Rough figures, taken from calculations and perturbed at random

Formula & Symmetry & System & Theory & Remark & Result \\
\hline
2H-WSe$_{2}$ & P6$_{3}$/mmc & $\mathrm{V_{Se}}$-$\mathrm{P_{Se}}$ complex & approximate HSE06 & - & E$_{b}$ (neutral pair from neutral constituents, isolated defects minus complex) 0.04 eV \\
HfO$_{2}$ & Pca2$_{1}$ & $\mathrm{Y_{Hf}}$-$\mathrm{F_{O}}$ complex & approximate HSE06 & - & E$_{b}$ (Fermi energy at the conduction band edge, isolated defects minus complex) 0.1 eV \\
MgO & Fm-3m & Ga on Mg's site next to Ti on Mg's site & approximate HSE06 & - & E$_{b}$ ($\mathrm{Ga_{Mg}}^{+}$ + $\mathrm{Ti_{Mg}}^{0}$ -> ($\mathrm{Ga_{Mg}}$-$\mathrm{Ti_{Mg}}$)$^{+}$, isolated defects minus complex) -0.26 eV \\
alpha-GaN & - & $\mathrm{V_{N}}$-$\mathrm{Ge_{Ga}}$ complex & approximate HSE06 & - & (+/0) level relative to the valence band maximum 2.58 eV \\
c-BN & - & $\mathrm{O_{N}}$-$\mathrm{Be_{B}}$ complex & approximate HSE06 & at or just beyond a band edge in HSE06 & (0/2-) level relative to the valence band maximum 5.67 eV \\
wurtzite AlN & P6$_{3}$mc & $\mathrm{C_{N}}$ & approximate HSE06 & C_N(+4) may not be converged & (4+/+) level relative to the valence band maximum 0.23 eV \\
4H-SiC & - & $\mathrm{F_{i}}$-$\mathrm{S_{C}}$ complex & approximate HSE06 & - & E$_{b}$ ($\mathrm{S_{C}}^{2+}$ + $\mathrm{F_{i}}^{-}$ -> ($\mathrm{S_{C}}$-$\mathrm{F_{i}}$)$^{+}$, isolated defects minus complex) 1.2 eV \\
2H-WS2 & P63/mmc & N on S's site next to a vacancy of S & approximate HSE06 & N_S–v_S(-2) has its parts in two layers & E$_{b}$ ($\mathrm{N_{S}}^{-}$ + $\mathrm{V_{S}}^{-}$ -> ($\mathrm{N_{S}}$-$\mathrm{V_{S}}$)$^{2-}$, isolated defects minus complex) -0.63 eV \\
NiSi2 & Fm-3m & N migration by the interstitial mechanism, fluorite-type & approximate r2SCAN & The final single points moved r2SCAN's barrier by +0.14 eV, so it depends on the k-points, or on which electronic state a run finds & E$_{m}$ (3D) 0.81 eV \\
zinc-blende GaAs & F-43m & $\mathrm{Si_{Ga}}$-$\mathrm{B_{Ga}}$ complex & approximate HSE06 & - & E$_{b}$ (Fermi energy at mid-gap, isolated defects minus complex) -0.16 eV \\
α-Al$_{2}$O$_{3}$ & R-3c & $\mathrm{H_{i}}$-$\mathrm{H_{i}}$ complex & approximate HSE06 & a lower state of H_i–H_i(+3) may be missing & E$_{b}$ (Fermi energy at the valence band edge, isolated defects minus complex) 0.88 eV \\
monoclinic Ga$_{2}$O$_{3}$ & - & $\mathrm{H_{i}}$-$\mathrm{S_{O}}$ complex & approximate HSE06 & - & E$_{b}$ ($\mathrm{S_{O}}^{0}$ + $\mathrm{H_{i}}^{+}$ -> ($\mathrm{S_{O}}$-$\mathrm{H_{i}}$)$^{+}$, isolated defects minus complex) 0.02 eV \\
diamond-cubic Ge & Fd-3m & $\mathrm{Si_{Ge}}$-$\mathrm{Bi_{Ge}}$ complex & approximate HSE06 & - & E$_{b}$ (Fermi energy at the valence band edge, isolated defects minus complex) -0.2 eV \\
sinoite (Si$_{2}$N$_{2}$O) & - & $\mathrm{B_{Si}}$ & approximate HSE06 & - & (0/-) level's depth below the conduction band minimum 5.21 eV \\
ordered Hf$_{0.5}$Zr$_{0.5}$O$_{2}$ & Pc & $\mathrm{Sc_{Hf}}$-$\mathrm{Mg_{Hf}}$ complex, an ordered alloy & approximate HSE06 & - & E$_{b}$ (Fermi energy at mid-gap, isolated defects minus complex) -0.46 eV \\
HfSiO4 & I41/amd & Cl migration by the vacancy mechanism, zircon-type, on O's site, paired with a vacancy of O, charge +3 & approximate r2SCAN & - & E$_{m}$ (3D) 2.78 eV \\